amorphous aluminum silicon titanium oxide (Si/(Al+Si+Ti) = 0.34, Ti/(Al+Si+Ti) = 0.14) / ML-r²SCAN (remark: a learned potential made the glass) / estimated energy gap including band tails: 3.12 eV
Mn13TiLa4Ca7SrO40 (No. 99) / ML-r2SCAN+U / rigidity modulus: 105 GPa
CdLiCsGeP4 (No. 82) / ML-DD-r2SCANH with spin-orbit coupling / estimated band gap Eg: 2.31 eV
Zr–Y–Al metallic glass (58 at.% Zr, 28 at.% Y and 14 at.% Al) / ML-r²SCAN (remark: a learned potential made the glass; the modulus is about 15% above a fully relaxed glass's) / modulus of elasticity: 61 GPa
BaSn0.25Zr0.75O3/Sr0.5Pb0.5Hf0.75Sn0.25O3 heterojunction grown on KNbO3(001) / an ML model of a dielectric-dependent hybrid+SOC (remark: this method failed a lab check) / CBM of Sr0.5Pb0.5Hf0.75Sn0.25O3 relative to BaZr0.75Sn0.25O3: -0.62 eV
Co3TeO6 (No. 15), absolute temperature 300 K / ML-r2SCAN+U / lattice thermal conductivity without isotope scattering: 6.4 W/m·K
rhombohedral GaF3(11-20) deposited on cubic MgRh2O4(110) / ML-r2SCAN+rVV10 with HSE06 band edges / VBM of GaF3 relative to MgRh2O4: -4.66 eV
W2Ba3O9 (No. 167), vacant W site (Vac_W) / ML-HSE (remark: further charges may be stable) / trap level Et − Ev (+/0): 1.66 eV
Al0.6875Ga0.3125As0.5625P0.4375/AlP on InP(001) / ML-HSE06+SOC (remark: this method failed a lab check) / CBM of AlP relative to Al0.6875Ga0.3125As0.5625P0.4375: -0.25 eV
MgGeN2 (No. 33), vacant N site (Vac_N), optimal growth conditions for forming the defect / ML-r2SCAN with HSE06 band edges (remark: further charges may be stable) / formation energy with the Fermi level at midgap: 1.91 eV
CuRu5Si4 (100) (No. 123) / ML-r²SCAN / work function: 4.64 eV
Au2AgIn9Zr12Ca2 (No. 115) / ML-r²SCAN / formation energy per atom: -0.43 eV per atom
a-As–Sb–Te (21 at.% As, 24 at.% Sb and 55 at.% Te) / ML-r2SCAN with HSE06's shift (remark: a learned potential made the glass; this method failed a lab check) / estimated Tauc gap: 0.64 eV
Cr3H2 (310) (No. 127) / ML-GGA-PBEsol / specific surface energy: 2.62 J/m^2
Cr6Sc2Se3S9 (No. 139), Sc diffusion via vacancies, ion charge: 3, path: the easiest / ML-HSE06 on a learned potential's paths / migration energy: 1.25 eV
PtAg5Zn2 (No. 38) / ML-r²SCAN / plasma frequency: 6.80 eV